Neural-network predictions for real and hypothetical materials (not first-principles results).

ML-r2SCAN with HSE06 band edges run on MgSc3GeN5 (R3m, rhombohedral), Sc_i center (remark: further charges may be stable) finished: E(0/1−) - E_VBM = 1.6 eV
ML-r2SCAN meta-GGA run on MoFe2Rh (Immm, orthorhombic) finished: unscreened plasma frequency = 4.7 eV
ML-r2SCAN meta-GGA run on silver oxide (Ag2O) (Pn-3m, cubic) finished: estimated Eg = 0.2 eV
ML-r2SCAN meta-GGA run on ZrAl (Pbcm), (110) surface finished: work function φ = 4.0 eV
ML-HSE06 hybrid DFT run on Y3ScO6 (Cmc21), Zr on Y's site (remark: further charges may be stable) finished: E(1+/0) - E_VBM = 4.7 eV
ML-r2SCAN+rVV10 run on amorphous chromium-silver-hydrogen (63 at.% Cr, 30 at.% Ag and 7 at.% H, 1.830 g/cm3) (remark: a learned potential made the glass) finished: Young's modulus (Y) = 77 GPa
ML-r2SCAN+rVV10 with HSE06 band edges run on BaCl2(001) on a CdP2(010) substrate finished: valence band offset (film relative to the substrate) = -3.2 eV
ML-r2SCAN meta-GGA run on Hf2Pd3 (C2/m, monoclinic) finished: bulk modulus = 169 GPa
ML-r2SCAN with HSE06 band edges run on BaSc2TiO6 (R3, rhombohedral), Ta_Ti center (remark: further charges may be stable) finished: E(1+/0) - E_VBM = 4.0 eV
ML-r2SCAN meta-GGA run on Y3Mg (Pnma), (121) surface finished: work function φ = 3.3 eV
ML-r2SCAN meta-GGA run on Ca15Ge9O32(1 -1 0) (P1, triclinic), from the bulk band edges finished: IP = 4.6 eV
ML-r2SCAN meta-GGA run on TaAg2Bi4Rh2O12(0 1 1) (Pnma, orthorhombic) finished: surface energy σ = 0.8 J m-2
an ML model of a dielectric-dependent hybrid + spin-orbit coupling run on KTaO3/Sr0.5Ca0.5Sn0.25Ti0.75O3 interface, pseudomorphic on BiAl0.75Lu0.25O3(001) (remark: this method failed a lab check) finished: valence band offset (first layer relative to the second layer) = -0.1 eV
ML-r2SCAN meta-GGA run on Hf2MnAl3 (R-3m, rhombohedral) finished: unscreened plasma frequency = 2.5 eV
ML-r2SCAN+rVV10 with HSE06 band edges run on Li2SrCr2Se5 (P-1, triclinic), v_Se center (remark: further charges may be stable) finished: E(0/1−) - E_VBM = 1.4 eV
ML-HSE06 hybrid DFT run on Bi2ZrSnS6(0 2 3) (Cm, monoclinic), from the bulk band edges finished: IP = 5.6 eV
ML-HSE06 hybrid DFT run on LiMg2ZnAgAs4 (P-1, triclinic) finished: estimated Eg = 0.6 eV
ML-r2SCAN meta-GGA run on BiGaO3 (R3c, rhombohedral) finished: εs = 41
ML-r2SCAN+rVV10 run on scandium oxide (Sc2O3) (P21/c, monoclinic), Sc_O–O_Sc double antisite, charge: 0 finished: defect formation energy E_form of a closely spaced antisite pair = 10.9 eV
ML-r2SCAN with HSE06's shift run on amorphous germanium-antimony-tellurium (39 at.% Ge, 16 at.% Sb and 45 at.% Te) (remark: a learned potential made the glass; this method failed a lab check) finished: estimated Tauc bandgap Eg = 0.4 eV
ML-r2SCAN meta-GGA run on film of TaCr2 on SiGe(001) finished: areal energy density of the interface = 0.9 J m-2
ML-r2SCAN meta-GGA run on Na2LiGaP2 (Ibam, orthorhombic), T/K = 300 finished: lattice thermal conductivity κl in the absence of isotopic disorder = 2.5 W m⁻¹ K⁻¹
an ML model of a learned potential run on amorphous La32.6Si6.2O61.2 finished: mass per unit volume = 5.7 g/cm³
ML-r2SCAN meta-GGA run on BaRuV2O8 (P-3, trigonal) finished: direction-averaged phonon thermal conductivity of the isotopically pure crystal at room temperature from the Boltzmann transport equation with r2SCAN = 1.8 W m⁻¹ K⁻¹
ML-r2SCAN meta-GGA run on Rh3Ge5 (P-1, triclinic) finished: unscreened plasma frequency = 2.6 eV
ML-r2SCAN+rVV10 run on SrPb2TeSe2 (P-3m1) finished: bulk modulus = 48 GPa
ML-r2SCAN meta-GGA run on Zn3Pd(10-10) (P63/mmc, hexagonal) finished: surface energy σ = 1.0 J m-2
ML-r2SCAN+rVV10 with HSE06 band edges run on NiAl(110) on a spinel-structured ZnAl2O4(001) substrate finished: φBn = 2.3 eV
ML-r2SCAN meta-GGA run on Au2In3 (P63/mmc), (10-11) surface finished: surface energy σ = 0.7 J m-2
ML-r2SCAN meta-GGA run on BaLi6SiTe4S2 (P1) finished: valence-band hole effective mass = 0.9 m0
ML-r2SCAN+rVV10 run on amorphous Ta23.5Ga5.8Bi1.2O69.4 (remark: a learned potential made the glass) finished: density (d) = 7.2 g/cm³
ML-r2SCAN+rVV10 run on Pt(111) on a FeB-structured TiSi(110) substrate (remark: this method failed a lab check) finished: work of separation = 4.4 J m-2